Ho2C2O4 [P21/c]
functional: ML-DFT-r2SCAN
ΔHf: -2.6 eV atom⁻¹

In2Pd [I4/mcm]
functional: ML-r2SCAN+rVV10
ΔHf: -0.4 eV atom⁻¹

monoclinic ThCeSr2N4 [P2/m]
functional: ML-DFT-r2SCAN
ΔHf: -1.5 eV atom⁻¹

orthorhombic Cr3Si5B [Cmcm]
functional: ML-DFT-r2SCAN
ΔHf: -0.2 eV atom⁻¹

monoclinic Zn4CuPt [C2/m]
functional: ML-DFT-r2SCAN
ΔHf: -0.3 eV atom⁻¹

triclinic Mo2V2LiNaO12 [P1]
functional: ML-r2SCAN+rVV10
ΔHf: -2.3 eV atom⁻¹

monoclinic NbTa3C3 [P2/m]
functional: ML-DFT-r2SCAN
ΔHf: -0.7 eV atom⁻¹

tetragonal Zn3Hf2Mg [P4/mmm]
functional: ML-DFT-r2SCAN
ΔHf: -0.2 eV atom⁻¹

monoclinic Sr2SiTeS3 [P2_1]
functional: ML-DFT-r2SCAN
ΔHf: -1.7 eV atom⁻¹

monoclinic SnEuI4 [P2/m]
functional: ML-r2SCAN+U+rVV10
ΔHf: -1.2 eV atom⁻¹

TaTi3Si8Mo6 [Pmm2]
functional: ML-DFT-r2SCAN
ΔHf: -0.6 eV atom⁻¹

Ag2PdPTe4 [Pmn21]
functional: ML-HSEsol
ΔHf: -0.1 eV atom⁻¹